crystal	symmetry	theory	remark	result
MoZr deposited on HfSiO4	-	ML-r2SCAN	a learned potential made the glass; this method failed a lab check	gate electrode EWF 3.94 eV
Sc4Hf3S12	C2/m	ML-r2SCAN	without LO-TO splitting	highest optical phonon frequency at Γ 362 cm⁻¹
amorphous Ge27Te66Se7	-	ML-r2SCAN	a learned potential made the glass	static dielectric constant 25.2
Li7Zn21CdGa3	P-3m1, trigonal	ML-r2SCAN	without LO-TO splitting	highest optical phonon frequency at Γ 338 cm⁻¹